Within ML-HSE06 with spin–orbit coupling, the InAs0.6875P0.3125–ZnTe heterointerface (substrate: ZnTe(110)) (remark: this method failed a lab check) is found to have a CBO (second layer − the first layer) of 1.5 eV.
Within ML-r²SCAN+rVV10, a-As37S29Sb24Se10 (remark: a learned potential made the glass) is found to have a ΔE_form of 0.0 eV/atom.
the CeTe2S (010) surface [#63] was studied in ML-RPBE, where its DFT-RPBE adsorption energy E_ads of H equals 0.9 eV.
Within ML-DFT (r2SCAN), NaTaNb2O5F6 [#15] is found to have a bulk modulus B of 50 GPa.
Within ML-hybrid DFT (HSE06), amorphous Si51Pd34Al12Sc3 oxide (remark: a learned potential made the glass) is found to have a predicted bandgap with tail states of 4.1 eV.
Sc3Pd on amorphous HfO2 was studied in ML-DFT (r2SCAN) (remark: a learned potential made the glass), where its rigid work of separation equals 3.9 J/m^2.
Na5V2CdAgO9 [P-1] was studied in ML-DFT (r2SCAN), where its E_f equals -2.1 eV/atom.
Within ML-r²SCAN+rVV10 with HSE06 band edges, the Au(111)/KBr(110) interface is found to have an n-type Schottky barrier of 3.1 eV.